Estimates for ideal, clean interfaces

Q: What does ML-r2SCAN+rVV10 give for Fm-3m PrH2(110) on Im-3m W(110)?
A: The work of interfacial separation is 2.55 J/m².

Q: What does ML-r2SCAN+rVV10 give for Zr2InN(0001)/BaMoO3(100)?
A: The work of interfacial separation is 3.62 J/m².